# A fitted model's guesses for materials that may not exist

| Formula | Symmetry | Case | Functional | Result |
|---|---|---|---|---|
| PdAu3 | R-3m | - | ML-r2SCAN meta-GGA | daylight through a 10 nm film 32.8 % |
| La3Co2Ge2C3 | #139 | - | ML-r2SCAN meta-GGA | reflectance (450 nm) 42.7 % |
| VRh6Se | #164 | - | ML-r2SCAN meta-GGA | reflectance (650 nm) 69.7 % |
| Al2PtCu3Sn4 | P-4m2 | - | ML-r2SCAN meta-GGA | least unscreened plasma energy over polarisations 4.75 eV |
| C9H10BrIO | P-1 | - | ML-r2SCAN+rVV10 | distance to the next conduction band 0.08 eV |
| ScWN3 | #6 | temperature: 300 K | ML-r2SCAN meta-GGA | tunnelling percent of conductivity 0.5 |
| CrNb2AlB8 | #191 | - | ML-r2SCAN meta-GGA | bulk over shear modulus 1.35 |
| Sc2Mn12Si6Ge3Ru15 | #47 | - | ML-r2SCAN meta-GGA | lead of parallel spins over the best other order -79 meV per magnetic atom |
| SrAuCuAl | R3m | - | ML-r2SCAN meta-GGA | longitudinal sound speed 3.82 km/s |
| KAl2SiAs | #156 | - | ML-r2SCAN+rVV10 | Young's modulus 77 GPa |
| ZnIn2O4 | #227 | temperature: 300 K | ML-r2SCAN+U | tunnelling percent of conductivity 2.3 |
| SrMgSn | #62 | - | ML-r2SCAN meta-GGA | elastic constant (C12) 17 GPa |
| Ba2AsO3N | #62 | - | ML-r2SCAN + spin-orbit coupling | valence spin splitting 0.00 meV |
| AgPS3 | #136 | - | ML-r2SCAN+rVV10 shifted to the HSE06 gap | refractive index at 589 nm 2.47 |
| Ag3Ta8Ir8Al3Sn5 | #8 | - | ML-r2SCAN meta-GGA | net moment 0.000 μB/atom |
| VPt12Ga3 | #123 | - | ML-r2SCAN meta-GGA | interband ε2 (0.75 eV) 38.4 |